Estimated by a model fitted to DFT

trigonal La$_{2}$O$_{3}$(01$\bar{1}$1) with a monoclinic Pd$_{7}$Se$_{2}$(10$\bar{1}$) overlayer
functional: ML-r2SCAN+rVV10
remark: this method failed a lab check: work of separation
work of separation per unit area: 1.1 J m⁻²

inverse perovskite Ti$_{3}$AlN(111) with a trigonal PtSe$_{2}$(0001) overlayer
functional: ML-r2SCAN+rVV10
work of separation per unit area: 2.1 J m⁻²

body-centered cubic W(110) with a trigonal NiTe$_{2}$(0001) overlayer
functional: ML-r2SCAN+rVV10
work of separation per unit area: 2.3 J m⁻²

F-43m GaAs(110) on P-4m2 Ga2AsP(112) [zincblende (110)]
functional: ML-r2SCAN+rVV10
work of separation per unit area: 1.8 J m⁻²